# A fitted model's guesses for real and hypothetical materials

formula; symmetry; theory; refractive index at 589 nm
AlCoV; F-43m; ML-r²SCAN shifted to the HSE06 gap; 5.1
Y4La17Ge9N33; F-43m; ML-r²SCAN shifted to the HSE06 gap; 2.7
güggenite (MgCu2O3); -; ML-r²SCAN+U shifted to the HSE06 gap; 2.4
ScCs3I4Br2; C2; ML-r²SCAN+rVV10 shifted to the HSE06 gap; 1.9
NiK2Cs4Si2O8; P42/mnm; ML-r²SCAN shifted to the HSE06 gap; 1.7
C15H8I2OS; C2/c; ML-r²SCAN+rVV10 shifted to the HSE06 gap; 2.1
ZrInLiSeS2; Cmcm; ML-r²SCAN shifted to the HSE06 gap; 3.7
PtInSbO6; P312; ML-r²SCAN shifted to the HSE06 gap; 2.3
TaInMgCl6; C2; ML-r²SCAN+U+rVV10 shifted to the HSE06 gap; 2.0
ScSb2RhO8; P-1; ML-r²SCAN shifted to the HSE06 gap; 2.2
LaHF2; R3m; ML-r²SCAN+rVV10 shifted to the HSE06 gap; 1.7
YAg10BiSe4S4; Pmmn; ML-r²SCAN shifted to the HSE06 gap + SOC; 3.7
C4H6N6O5; P21; an ML model of an independent-particle absorption spectrum (r²SCAN, shifted to HSE06's gap); 1.9
Na3Sr2TaO6; Fddd; ML-r²SCAN shifted to the HSE06 gap; 1.8
hexagonal ScMnO3; -; ML-r²SCAN+U shifted to the HSE06 gap; 2.2
C16H17NO4; P21; ML-r²SCAN+rVV10 shifted to the HSE06 gap; 1.8
Bi3Ba6As; P21/c; ML-r²SCAN shifted to the HSE06 gap + SOC; 3.4
SbPu2CuS4; Cmcm; ML-r²SCAN shifted to the HSE06 gap; 3.4
La2Ba3O5Te; P4/mmm; ML-r²SCAN shifted to the HSE06 gap; 2.2
VO4Zr; P21/c; ML-r²SCAN+U shifted to the HSE06 gap; 2.5
Cd2Rb3Br7; I4/mmm; ML-r²SCAN+rVV10 shifted to the HSE06 gap; 1.9
MnSr2S3; Pnma; ML-r²SCAN shifted to the HSE06 gap; 2.3
WSiO3; Pmma; ML-r²SCAN+U shifted to the HSE06 gap; 2.3
ZrCo2Ca2O6; P-1; ML-r²SCAN+U shifted to the HSE06 gap; 2.0